Values estimated by a neural network for possibly hypothetical materials.

BaCdF₆Pb (space group No. 156)
functional: ML-r2SCAN+U
gap slope with pressure: 8 meV/GPa

F₁₆FeMnPt₃Zn₃ (space group No. 186)
functional: ML-r2SCAN+U
gap slope with pressure: -5 meV/GPa

La₂Rb₇S₃Se₂₁Y₇Zn₇ (space group No. 14)
functional: ML-r2SCAN+rVV10
gap slope with pressure: -47 meV/GPa

La₂O₆PdRh (space group No. 12)
functional: ML-DFT (r2SCAN)
gap slope with pressure: -4 meV/GPa

C10H8GeO6 (space group C2/c)
functional: ML-r2SCAN+rVV10
gap slope with pressure: -108 meV/GPa

Cl₂F (space group No. 1)
functional: ML-r2SCAN+rVV10
gap slope with pressure: -58 meV/GPa

CuO₈Se₂Zn (space group No. 14)
functional: ML-DFT (r2SCAN)
gap slope with pressure: -13 meV/GPa

Cu₂O₃Sr (space group No. 59)
functional: ML-DFT (r2SCAN)
gap slope with pressure: 4 meV/GPa

Cl₁₃Fe₂MnNiRb₃ (space group No. 164)
functional: ML-r2SCAN+U+rVV10
gap slope with pressure: -76 meV/GPa

B₃Cd₃O₉V (space group No. 148)
functional: ML-r2SCAN+U
gap slope with pressure: 7 meV/GPa

As₈P₄Si₂SnSr₁₂ (space group No. 59)
functional: ML-r2SCAN+rVV10
gap slope with pressure: -7 meV/GPa

KBa2ReO6 (space group Fm-3m)
functional: ML-DFT (r2SCAN)
gap slope with pressure: 12 meV/GPa

Ba₂CrO₆Ta (space group No. 12)
functional: ML-r2SCAN+U
gap slope with pressure: -10 meV/GPa

Ba₅S₇Sb₄Te₄ (space group No. 44)
functional: ML-r2SCAN+rVV10
gap slope with pressure: -56 meV/GPa

C32H26Co2N4O10 (space group P-1)
functional: ML-r2SCAN+rVV10
gap slope with pressure: -30 meV/GPa

OSe₂Y₂ (space group No. 193)
functional: ML-DFT (r2SCAN)
gap slope with pressure: -27 meV/GPa

YAuGeTe3 (space group P21/m)
functional: ML-r2SCAN+rVV10
gap slope with pressure: -101 meV/GPa

AuCuGd₂S₄ (space group No. 1)
functional: ML-DFT (r2SCAN)
gap slope with pressure: -14 meV/GPa

F₃GeK (space group No. 2)
functional: ML-DFT (r2SCAN)
gap slope with pressure: -127 meV/GPa

Li₁₁P₅Ti (space group No. 8)
functional: ML-DFT (r2SCAN)
gap slope with pressure: -14 meV/GPa

CsF₄HOTe (space group No. 4)
functional: ML-DFT (r2SCAN)
gap slope with pressure: 18 meV/GPa

Ag₂MgSe₄Si (space group No. 121)
functional: ML-r2SCAN+rVV10
gap slope with pressure: 52 meV/GPa

Cs3Sb (space group P63/mmc)
functional: ML-r2SCAN+rVV10
gap slope with pressure: 105 meV/GPa

KMgNbO₄ (space group No. 14)
functional: ML-DFT (r2SCAN)
gap slope with pressure: 30 meV/GPa

Cs₂S₄W (space group No. 62)
functional: ML-r2SCAN+rVV10
gap slope with pressure: -54 meV/GPa

Co₂HO₅Ta (space group No. 58)
functional: ML-r2SCAN+U
gap slope with pressure: -15 meV/GPa

CuF₈Mg₂Ni (space group No. 12)
functional: ML-DFT (r2SCAN)
gap slope with pressure: -10 meV/GPa

MgN₄Sr₂W (space group No. 59)
functional: ML-DFT (r2SCAN)
gap slope with pressure: 14 meV/GPa

Sr2Ru3O8 (space group C2/m)
functional: ML-r2SCAN+U
gap slope with pressure: -8 meV/GPa

Ba₂MgN₄W (space group No. 59)
functional: ML-DFT (r2SCAN)
gap slope with pressure: 13 meV/GPa

NaScS2 (space group R-3m)
functional: ML-DFT (r2SCAN)
gap slope with pressure: -30 meV/GPa

AgFeMg₁₄O₁₆ (space group No. 2)
functional: ML-DFT (r2SCAN)
gap slope with pressure: -8 meV/GPa